Estimated by a model fitted to DFT

| crystal | functional | remark | W_sep [J/m^2] |
|---|---|---|---|
| tetragonal Si3Ge(112) [diamond structure (110)] covered by body-centered tetragonal In(110) | ML-estimated r²SCAN+rVV10 | this method failed a lab check: work of separation | 1.52 |
| Pm-3n V3Sn(110) on Fm-3m Ag(100) | ML-estimated r²SCAN+rVV10 | - | 2.78 |
| B2 TiRe(110) covered by tetragonal Hf3Ge(100) | ML-estimated r²SCAN+rVV10 | - | 4.15 |
| Fm-3m NaBr(100) on R-3m RbHoS2(0001) | ML-estimated r²SCAN+rVV10 | - | 0.16 |
| orthorhombic SrCaSn(100) covered by tetragonal Ti5Se4(100) | ML-estimated r²SCAN+rVV10 | this method failed a lab check: work of separation | 0.97 |
| cubic BeSe(110) covered by orthorhombic Zr2Se(100) | ML-estimated r²SCAN+rVV10 | this method failed a lab check: work of separation | 1.1 |
| P63/mmc Na3P(0001) on F-43m GaSb(111)A | ML-estimated r²SCAN+rVV10 | - | 0.79 |
| pyroxene-type BiGaO3(100) covered by α-Al(111) | ML-estimated r²SCAN+rVV10 | this method failed a lab check: work of separation | 1.95 |